Estimates, from a fitted model

Columns: ML-estimated Young's modulus [GPa]; ML-estimated average atomic volume [Å³]; ML-estimated thermal conductivity κ [W m⁻¹ K⁻¹]; ML-estimated θ_D [K]
Nb0.45V0.55C0.964 | 480 10.1 34 852
RuIrS4 | 240 15.4 14 426